## CoVZr [No. 74]
ML-r2SCAN results
reflectance at a wavelength of 633 nm: 62.1 %